Formula & Space group & Theory & Valence-band spin-splitting coefficient α [eV Å] \\
\hline
C12H14IN3 & P-1, No. 2 & ML-r2SCAN+SOC & 0.0000 \\
Ba4Sr3Ti4Al2O18 & P-1, No. 2 & ML-r2SCAN+SOC & 0.0000 \\
Sr2Ti3O8 & C2/m, No. 12 & ML-r2SCAN+SOC & 0.0000 \\
Rb2LiLuI6 & Fm-3m, No. 225 & ML-r2SCAN+SOC & 0.0000 \\
KLa(CO3)2 & C2/c, No. 15 & ML-r2SCAN+SOC & 0.0000 \\
Rb3Mg2BrCl6 & I4/mmm, No. 139 & ML-r2SCAN+SOC & 0.0000 \\
K2Sr3TlAg3Cl12 & C2, No. 5 & ML-r2SCAN+SOC & 0.0859 \\
Fr4KCl5 & Immm & ML-r2SCAN+SOC & 0.0000 \\
Bi2BeS4 & Fd-3m, No. 227 & ML-r2SCAN+SOC & 0.0000 \\
SbNH3F6 & C2/c, No. 15 & ML-r2SCAN+SOC & 0.0000 \\
C3H3GaN2O3S & P21/c, No. 14 & ML-r2SCAN+SOC & 0.0000 \\
Sr3Lu4O9 & P-1, No. 2 & ML-r2SCAN+SOC & 0.0000 \\
Sb8H20S2Ru2 & P-1, No. 2 & ML-r2SCAN+SOC & 0.0000 \\
FrMgAsO4 & P21/m, No. 11 & ML-r2SCAN+SOC & 0.0000 \\
RbLiAl2O(AsO4)2 & P1, No. 1 & ML-r2SCAN+SOC & 0.0707 \\
KB6O3YH2Cl2 & P-1 & ML-r2SCAN+SOC & 0.0000 \\